# Learned estimates of DFT results for possibly hypothetical materials (not simulated directly)

Ga3CoRh4Y2 in P-4m2, #115
functional: ML-DFT-r2SCAN
imaginary part of the interband dielectric function at 1.25 eV: 32.8

Pt8YC2 in C2/m, #12
functional: ML-DFT-r2SCAN
imaginary part of the interband dielectric function at 1.25 eV: 35.3

In2RhMgSi in I4mm, #107
functional: ML-DFT-r2SCAN
imaginary part of the interband dielectric function at 1.25 eV: 23.4

GaNi3La4 in Pmm2, #25
functional: ML-DFT-r2SCAN
imaginary part of the interband dielectric function at 1.25 eV: 30.3